Values estimated by a neural network for known or invented materials (not first-principles results).

ML-r2SCAN with HSE06 band edges run on ordered Ga0.5Al0.5SiCN [No. 2], N-site S (remark: further charges may be stable) finished: transition level above valence band (+1/0) = 3.70 eV
ML-DD-RSH-CAM run on WLa2S6 [No. 19], H interstitial (remark: further charges may be stable) finished: transition level above valence band (+1/0) = 1.26 eV
ML-r2SCAN+rVV10 with HSE06 band edges run on barium zirconium trisulfide [No. 62], H interstitial (remark: further charges may be stable) finished: transition level above valence band (+1/0) = 1.83 eV
ML-HSE06 run on cadmium(II) selenide [No. 186], Cd-site In (remark: further charges may be stable) finished: transition level above valence band (+1/0) = 1.58 eV
ML-r2SCAN with HSE06 band edges run on Sc2CaS4 [No. 62], S-site O (remark: further charges may be stable) finished: transition level above valence band (+1/0) = 0.01 eV
ML-r2SCAN with HSE06 band edges run on SnGa2ZnP4 [No. 31], Ga on the Sn site (remark: further charges may be stable) finished: transition level above valence band (+1/0) = 0.01 eV
ML-r2SCAN with HSE06 band edges run on NbRuSb [F-43m], Fe on Sb's site (remark: further charges may be stable) finished: transition level above valence band (+1/0) = 0.31 eV
ML-r2SCAN+rVV10 with HSE06 band edges run on ordered Mg0.2Cd0.8S [No. 160], S on the Cd site (remark: further charges may be stable) finished: transition level above valence band (+1/0) = 0.72 eV
ML-HSE06 run on platinum disulphide [No. 166], S-site F (remark: further charges may be stable) finished: transition level above valence band (+1/0) = 1.00 eV
ML-HSE06 run on magnesium monosulfide [No. 225], Mg on the S site (remark: further charges may be stable) finished: transition level above valence band (+1/0) = 3.03 eV
ML-HSE06 run on InY3O6 [No. 36], Y on the In site (remark: further charges may be stable) finished: transition level above valence band (+1/0) = 0.56 eV
ML-HSE06 run on ordered In0.125Ga0.875N [No. 8], In-site Sn (remark: further charges may be stable) finished: transition level above valence band (+1/0) = 2.72 eV